Machine-learning estimates, not calculations

Formula	Method	Remark	Result
SiTe2(10-10) on top of Co2B(101)	estimated r2SCAN+rVV10	-	work of separation per unit area 2.47 J/m^2
V3B2(110) on top of Mg(10-10)	estimated r2SCAN+rVV10	-	work of separation per unit area 2.97 J/m^2
ScGe(001) on top of CuInO2(01-12)	estimated r2SCAN+rVV10	this method failed a lab check: work of separation	work of separation per unit area 1.46 J/m^2
Pm-3m Ni3Ge(111) on P-3m1 La2O3(0001)	estimated r2SCAN+rVV10	this method failed a lab check: work of separation	work of separation per unit area 1.18 J/m^2
Cmcm TaB(001) on I41/amd Sn(101)	estimated r2SCAN+rVV10	-	work of separation per unit area 2.74 J/m^2
LuRh2(100) on top of PbS(100)	estimated r2SCAN+rVV10	this method failed a lab check: work of separation	work of separation per unit area 1.99 J/m^2
C2/c CaAl4O7(110) on R3m InSe(0001)	estimated r2SCAN+rVV10	-	work of separation per unit area 0.44 J/m^2
V3Ge(100) on top of PtCoO2(0001)	estimated r2SCAN+rVV10	-	work of separation per unit area 6.12 J/m^2
4H SiC(10-10) on top of K2S(111)	estimated r2SCAN+rVV10	-	work of separation per unit area 0.75 J/m^2
NbP(001) on top of LuPd(110)	estimated r2SCAN+rVV10	-	work of separation per unit area 3.45 J/m^2
Fm-3m La(111) on Pm-3m TlCl(110)	estimated r2SCAN+rVV10	this method failed a lab check: work of separation	work of separation per unit area 1.22 J/m^2
LaRu2(111) on top of HfB2(0001)	estimated r2SCAN+rVV10	-	work of separation per unit area 4.79 J/m^2
P63mc BeO(10-10) on I-42m Ag2ZnSnS4(110)	estimated r2SCAN+rVV10	-	work of separation per unit area 0.37 J/m^2
PdGa(100) on top of rhombohedral Al2O3(01-12)	estimated r2SCAN+rVV10	this method failed a lab check: work of separation	work of separation per unit area 1.22 J/m^2
YPt3(111) on top of Cu(111)	estimated r2SCAN+rVV10	-	work of separation per unit area 3.24 J/m^2
Fe2B(001) on top of HfSe3(10-1)	estimated r2SCAN+rVV10	this method failed a lab check: work of separation	work of separation per unit area 2.19 J/m^2
Hf(0001) on top of Sc2Si2O7(110)	estimated r2SCAN+rVV10	this method failed a lab check: work of separation	work of separation per unit area 1.74 J/m^2
KI(110) on top of KH(100)	estimated r2SCAN+rVV10	-	work of separation per unit area 0.2 J/m^2
LiPd(10-10) on top of VIr3(100)	estimated r2SCAN+rVV10	-	work of separation per unit area 4.65 J/m^2
NdZn(100) on top of CdTe(110)	estimated r2SCAN+rVV10	this method failed a lab check: work of separation	work of separation per unit area 1.48 J/m^2
tetragonal HfO2(100) on top of SiO2(100) (P41212)	estimated r2SCAN+rVV10	-	work of separation per unit area 3.04 J/m^2
Hf2Si(101) on top of Ag2BaSnSe4(001)	estimated r2SCAN+rVV10	this method failed a lab check: work of separation	work of separation per unit area 1.92 J/m^2
Im-3m K(100) on Pm-3m LaSn3(100)	estimated r2SCAN+rVV10	-	work of separation per unit area 0.91 J/m^2
P63/mmc Tb(0001) on Fm-3m LiCl(100)	estimated r2SCAN+rVV10	this method failed a lab check: work of separation	work of separation per unit area 0.39 J/m^2
BaZrO3(100) on top of Cu2CdGeSe4(001)	estimated r2SCAN+rVV10	-	work of separation per unit area 0.85 J/m^2
Cmcm YSi(010) on P42/mnm IrO2(101)	estimated r2SCAN+rVV10	-	work of separation per unit area 3.24 J/m^2
Os(0001)–BiOCl(001) interface	estimated r2SCAN+rVV10	this method failed a lab check: a work of adhesion's change between two substrates	interface separation energy 0.46 J/m^2
MnPt(110) on top of Yb(111)	estimated r2SCAN+rVV10	-	work of separation per unit area 2.81 J/m^2
Na(110)–B-terminated YB2(0001) interface	estimated r2SCAN+rVV10	this method has passed no lab check, and failed one on pairs that react	interface separation energy 2.47 J/m^2
Fm-3m DyH2(111) on P-6m2 TaN(11-20)	estimated r2SCAN+rVV10	-	work of separation per unit area 2.49 J/m^2
Ta2Si(112) on top of MgBe2N2(0001)	estimated r2SCAN+rVV10	this method failed a lab check: work of separation	work of separation per unit area 1.8 J/m^2
Cd(0001)–Ti-terminated Ti3AlC2(0001) interface	estimated r2SCAN+rVV10	this method has passed no lab check, and failed one on pairs that react	interface separation energy 3.04 J/m^2